Estimates for ideal, clean interfaces

Task: estimate the estimated r²SCAN+rVV10 result for a Pm-3m SrTl(110)/Fm-3m K2Te(111) junction (remark: this method failed a lab check: work of separation).
Answer: W_sep 0.32 J m⁻²

Task: estimate the estimated r²SCAN+rVV10 result for I4/mcm Ba3TiS5(001) on Fm-3m GeTe(100).
Answer: W_sep 0.7 J m⁻²

Q: What does estimated r²SCAN+rVV10 give for a Cu(001) coating on RuSi(110) (remark: this method has passed no lab check, and failed one on pairs that react)?
A: The W_sep is 3.18 J m⁻².

Q: What does estimated r²SCAN+rVV10 give for a P63/mcm Hf5Ge3(10-10)/Cmce Bi2TeO6(010) junction (remark: this method failed a lab check: work of separation)?
A: The W_sep is 5.27 J m⁻².

Task: estimate the estimated r²SCAN+rVV10 result for a Pm-3m PdCu3(110)/F-43m InP(110) junction (remark: this method failed a lab check: work of separation).
Answer: W_sep 2.05 J m⁻²

Task: estimate the estimated r²SCAN+rVV10 result for a Fm-3m Ir(110)/Fmmm Cs2P3(001) junction (remark: this method failed a lab check: work of separation).
Answer: W_sep 0.66 J m⁻²

Q: What does estimated r²SCAN+rVV10 give for a P41212 TeO2(100)/Pnnm FeSe2(001) junction?
A: The W_sep is 0.55 J m⁻².

Q: What does estimated r²SCAN+rVV10 give for Pb(001) on Sn-ended CaSnO3(010) (orthorhombic perovskite structure) (remark: this method failed a lab check: a work of adhesion's change between two substrates)?
A: The W_sep is 0.83 J m⁻².

Q: What does estimated r²SCAN+rVV10 give for a Pm-3m NdCd(110)/Pnma Ir3Si4(100) junction?
A: The W_sep is 2.71 J m⁻².

Task: estimate the estimated r²SCAN+rVV10 result for a P63/mmc Be(0001)/R-3m KNdTe2(0001) junction (remark: this method failed a lab check: work of separation).
Answer: W_sep 0.37 J m⁻²

Q: What does estimated r²SCAN+rVV10 give for an I4/mcm CoSn2(101)/Pmn21 AgCd2GaS4(010) junction (remark: this method failed a lab check: work of separation)?
A: The W_sep is 0.73 J m⁻².

Task: estimate the estimated r²SCAN+rVV10 result for a Fm-3m Cs2SnCl6(110)/I4/mmm Rb2HgO2(001) junction.
Answer: W_sep 0.13 J m⁻²

Q: What does estimated r²SCAN+rVV10 give for a Pm-3m Pd3Sn(110)/R-3m Ba3V2O8(01-12) junction (remark: this method failed a lab check: work of separation)?
A: The W_sep is 0.94 J m⁻².

Task: estimate the estimated r²SCAN+rVV10 result for a P4/mmm MnIr(112)/I4/m Zr5Te4(110) junction.
Answer: W_sep 2.2 J m⁻²

Task: estimate the estimated r²SCAN+rVV10 result for a Fm-3m Al(110)/Pnnm FeP2(010) junction (remark: this method failed a lab check: work of separation).
Answer: W_sep 1.92 J m⁻²

Task: estimate the estimated r²SCAN+rVV10 result for a Pmmn RuB2(100)/Pm-3m ScPt3(111) junction.
Answer: W_sep 3.72 J m⁻²